## Ba2SrSc6O12 (Pc), at 300 K
ML-r²SCAN results
isotopically pure lattice thermal conductivity: 3.12 W/(m K)

## anti-PbCl2-type Cs2S(001)/cubic PrB6(111) interface
ML-r2SCAN+rVV10 results
remark: this method failed a lab check
work of separation: 0.51 J/m²